Task: estimate the ML-r²SCAN+rVV10 with HSE06 band edges result for R-3m Pt3Te4(0001) on Ia-3 Lu2O3(110) (remark: this method failed a lab check).
Answer: Schottky barrier to the conduction band 3.71 eV

Q: What does ML-r²SCAN+rVV10 with HSE06 band edges give for TiH₂(101)/BaSnF₆(112̄0) (remark: this method failed a lab check)?
A: The Schottky barrier to the conduction band is 0.81 eV.

Task: estimate the ML-r²SCAN+rVV10 with HSE06 band edges result for Pt(111)/KAlF₄(102), coincidence cell 3 (remark: this method failed a lab check).
Answer: Schottky barrier to the conduction band 4.21 eV

Q: What does ML-r²SCAN+rVV10 with HSE06 band edges give for Mo(100)/GeSe(100) (remark: this method failed a lab check)?
A: The Schottky barrier to the conduction band is 0.33 eV.

Q: What does ML-r²SCAN+rVV10 with HSE06 band edges give for I4/mmm In(110) on I-42d AgInTe2(110), fit 3 (remark: this method failed a lab check)?
A: The Schottky barrier to the conduction band is 0.21 eV.

Q: What does ML-r²SCAN+rVV10 with HSE06 band edges give for V₈N(110)/IrP₃(100) (remark: this method failed a lab check)?
A: The Schottky barrier to the conduction band is 1.07 eV.

Task: estimate the ML-r²SCAN+rVV10 with HSE06 band edges result for Fm-3m Al(100) on Pbam Ca2SnO4(010) (remark: this method failed a lab check).
Answer: Schottky barrier to the conduction band 0.51 eV

Task: estimate the ML-r²SCAN+rVV10 with HSE06 band edges result for TiH₂(112)/ZnGa₂O₄(100) (remark: this method failed a lab check).
Answer: Schottky barrier to the conduction band 0.60 eV